Formula	Space group	Theory	Remark	Result
Pt3In/O-terminated diamond(100) interface	-	ML-r²SCAN	-	interface energy per unit area -0.31 J/m2
Ca2Hf2Zr3Au12(10-11) slab	R-3m	ML-RPBE	-	DFT-RPBE CO adsorption energy -1.36 eV
Tl5AsSb4S12	P42/m	ML-r²SCAN+rVV10	-	bulk elastic modulus 26.5 GPa
amorphous Al64Hf18Zr18 oxide	-	ML-r²SCAN+rVV10	a learned potential made the glass	E 152 GPa